According to ML-DFT-r2SCAN, V$_2$Sr$_2$O$_5$ [P4$_2$/mmc] has a G-modulus of 85 GPa.